# Surrogate-model predictions for materials that may not exist

Formula  Method  Remark  Conduction band discontinuity ΔE_c (positive if higher in Ca₀.₅Pb₀.₅ZrO₃) [eV]
LaSc₀.₅Y₀.₅O₃/Ca₀.₅Pb₀.₅ZrO₃ heterojunction, strained to KNbO₃ (001)  an ML model of a dielectric-dependent hybrid with spin–orbit coupling  this method failed a lab check  -1.3